None of the values below was calculated or measured; each is a machine-learned estimate of what the named method would yield. Some random noise has been added.

Estimated DFT-r2SCAN predicts the segregation energy (final minus initial energy as the dopant leaves the semiconductor interior for the best interface site) for the Ge-on-Si substitution at the junction of Cr (bcc) and Si(111) (remark: an idealized interface) to be 0.15 eV.
Estimated DFT-r2SCAN segregation energy (best interface site versus semiconductor bulk, negative values favour pile-up) for interstitial Na at the Ge(111) face beneath a layer of WGe₂ (remark: an idealized interface): -0.2 eV.
For the C_i defect at the interface that Si(001) forms with Ni₃Sb (remark: an idealized interface), the segregation energy (negative when the best interface site is more stable than a site inside the semiconductor) at the estimated DFT-r2SCAN level of theory is -1.67 eV.
Going by estimated r²SCAN+rVV10, the relaxed separation work (lower of the values for leaving the impurity on the film or on the substrate) for the TiAl(101)/tetragonal zirconia-type HfO₂(101) junction incorporating a sheet density of 5.6e14 N atoms per cm² (remark: this method failed a lab check: a work of adhesion's change between two substrates) should be 1.7 J m⁻².
In this work, the sequential binding energy (energy with which the preformed neutral cluster holds one further neutral interstitial) for interstitial Au attached to the vacancy-centred Sn2V cluster in Si (silicon) at the estimated DFT-HSE06 level is 4.1 eV.
Using estimated r²SCAN+rVV10, we find that the relaxed film-substrate work of separation for an interface holding O at an areal density of 6.6 nm^-2 between Co(0001) and ScPO₄(100) (remark: this method failed a lab check: a work of adhesion's change between two substrates) is 0.5 J m⁻².
Estimated DFT-HSE06 E_b for neutral defects (> 0 is attractive) for a defect pair of a vanadium interstitial defect and a sodium interstitial defect in B3 aluminum arsenide: 0.94 eV.
The predicted interstitial binding energy (relative to the existing neutral cluster and a distant neutral interstitial, positive if bound) for Na at an interstitial site added to a single Si4V defect in Ge, using estimated DFT-HSE06, is 0.76 eV.
If estimated DFT-r2SCAN is used for the NbO (relaxed from COD 1010410)/Si(111) interface with S on a host lattice site (remark: an idealized interface), the resulting interfacial dopant segregation energy is about -3.28 eV.
